Output of a DFT surrogate for possibly hypothetical materials.

Calculations on amorphous Zr61La24Hf15 oxynitride with 78% N with ML-r²SCAN with HSE06's shift (remark: a learned potential made the glass; this method failed a lab check) yield a n at 633 nm of 2.68.

Calculations on amorphous Na48In38Cr14 oxide with ML-r²SCAN with HSE06's shift (remark: a learned potential made the glass; this method failed a lab check) yield a n at 633 nm of 1.916.

Calculations on non-crystalline (HfO2)0.829(TiO2)0.135(Al2O3)0.036 with ML-r²SCAN with HSE06's shift (remark: a learned potential made the glass; this method failed a lab check) yield a n at 633 nm of 2.110.

Calculations on non-crystalline ZrO2–HfO2 (82 mol% ZrO2, 18 mol% HfO2) with ML-r²SCAN with HSE06's shift (remark: a learned potential made the glass; this method failed a lab check) yield a n at 633 nm of 2.188.

Calculations on non-crystalline (Bi2O3)0.62(Y2O3)0.231(TiO2)0.148 with ML-r²SCAN with HSE06's shift (remark: a learned potential made the glass; this method failed a lab check) yield a n at 633 nm of 2.287.

With ML-r²SCAN with HSE06's shift, we obtain for non-crystalline Hf0.66Al0.26La0.08O0.732N0.732 (remark: a learned potential made the glass; this method failed a lab check) a n at 633 nm of 2.346.

Calculations on non-crystalline Hf0.69Si0.28Zr0.03O1.195N0.537 with ML-r²SCAN with HSE06's shift (remark: a learned potential made the glass; this method failed a lab check) yield a n at 633 nm of 2.160.

With ML-r²SCAN with HSE06's shift, we obtain for non-crystalline (HfO2)0.343(SnO2)0.32(In2O3)0.143(ZnO)0.194 (remark: a learned potential made the glass; this method failed a lab check) a n at 633 nm of 2.058.

Calculations on non-crystalline (Al2O3)0.538(CaO)0.277(SiO2)0.185 with ML-r²SCAN with HSE06's shift (remark: a learned potential made the glass; this method failed a lab check) yield a n at 633 nm of 1.650.

Calculations on non-crystalline Ge63H37 (density 1.720 g/cm³) with ML-r²SCAN with HSE06's shift (remark: a learned potential made the glass; this method failed a lab check) yield a n at 633 nm of 2.92.

Calculations on amorphous La61Hf18Si16Ba5 oxide with ML-r²SCAN with HSE06's shift (remark: a learned potential made the glass; this method failed a lab check) yield a n at 633 nm of 1.979.

Calculations on non-crystalline (In2O3)0.57(Ga2O3)0.184(TiO2)0.246 with ML-r²SCAN with HSE06's shift (remark: a learned potential made the glass; this method failed a lab check) yield a n at 633 nm of 2.096.

With ML-r²SCAN with HSE06's shift, we obtain for non-crystalline (ZrO2)0.851(Al2O3)0.149 (remark: a learned potential made the glass; this method failed a lab check) a n at 633 nm of 2.092.

Calculations on amorphous Sn64Zn31Ge5 oxide with ML-r²SCAN with HSE06's shift (remark: a learned potential made the glass; this method failed a lab check) yield a n at 633 nm of 2.059.

Calculations on non-crystalline (Al2O3)0.653(HfO2)0.198(SrO)0.149 with ML-r²SCAN with HSE06's shift (remark: a learned potential made the glass; this method failed a lab check) yield a n at 633 nm of 1.732.

With ML-r²SCAN with HSE06's shift, we obtain for amorphous Si30Y29B27Ti14 oxide (remark: a learned potential made the glass; this method failed a lab check) a n at 633 nm of 1.775.